Surrogate-model predictions

Compound & Case & Theory & Binding energy when E_F lies at the valence band's top [eV] \\
\hline
α-Al2O3 & interstitial Na atom directly beside a single Nb atom replacing Al & estimated HSE06 & -0.69 \\